# Neural-network predictions for known or invented materials

ML-r²SCAN run on amorphous Sn36Mg29Lu24Zn11 oxide (remark: a learned potential made the glass) finished: static dielectric constant = 14.0